Surrogate-model predictions

Formula & Functional & Work of separation [J/m²] \\
\hline
Pm-3m LaCd(111) on I4/mmm In(001) & ML-estimated r2SCAN+rVV10 & 2.11 \\